According to ML-DD-r2SCANH with spin-orbit coupling, SeSn3As3 (P-1) has a predicted band gap of 0.6 eV.

At the ML-HSE06 level, Cd2Cr3IrS8 (R-3m) shows a predicted band gap of 2.1 eV.

According to ML-HSE06, CsSrGeP2RuO10 (C2/c) has a predicted band gap of 2.4 eV.

At the ML-HSE06 level, LaMgON (Pmc21) shows a predicted band gap of 2.2 eV.

At the ML-HSE06 level, NpCl4F (I4/m) shows a predicted band gap of 2.6 eV.

At the ML-HSE06 level, CuScGaF7 (copper scandium gallium fluoride) (R-3) shows a predicted band gap of 3.3 eV.

At the ML-HSE06 level, K4Rb2Zn3Hg3F18 (P21/c) shows a predicted band gap of 4.0 eV.

At the ML-HSE06 level, Cu10Hg7Ge14As29 (Cmcm) shows a predicted band gap of 0.0 eV.

According to ML-HSE06, aluminum hydride (AlH3) (P-3c1) has a predicted band gap of 4.2 eV.

According to ML-HSE06, LaMn4Se8 (lanthanum manganese selenide) (R-3m) has a predicted band gap of 0.0 eV.

According to ML-HSE06, Ru2Nb3O10 (ruthenium niobium oxide) (Pna21) has a predicted band gap of 0.7 eV.

According to ML-HSE06, Ca2BiMnO6 (calcium bismuth manganese oxide) (P21/c) has a predicted band gap of 1.1 eV.

At the ML-HSE06 level, MnZn3Ag3As3S10 (Cmmm) shows a predicted band gap of 2.1 eV.

According to ML-HSE06, Al2TiBr8 (aluminum titanium bromide) (Imm2) has a predicted band gap of 3.0 eV.

At the ML-HSE06 level, LiCrHB2O6 (C2/c) shows a predicted band gap of 2.0 eV.

According to ML-QSGW, Li6CdSn3Hg2Te12 (P-1) has a predicted band gap of 2.3 eV.

According to ML-DD-RSH-CAM with spin-orbit coupling, Ca2SnGe2S8 (I41/amd) has a predicted band gap of 3.3 eV.

At the ML-HSE06 level, intermetallic HfPtPb (F-43m) shows a predicted band gap of 0.8 eV.

At the ML-HSE06 level, Cs2PbPu3O12 (cesium lead plutonium oxide) (R-3m) shows a predicted band gap of 2.0 eV.

According to ML-HSE06, SrAu2F8 (strontium gold fluoride) (P2/c) has a predicted band gap of 4.4 eV.

At the ML-HSE06 level, Na2SrSbH (P4/mmm) shows a predicted band gap of 1.2 eV.

According to ML-HSE06, C15H11NO3Te (P-1) has a predicted band gap of 2.9 eV.

At the ML-HSE06 level, cesium sulfide (Cs2S) (Pc) shows a predicted band gap of 3.0 eV.

According to ML-HSE06, Al4In2TeMo2O18 (I41/acd) has a predicted band gap of 4.0 eV.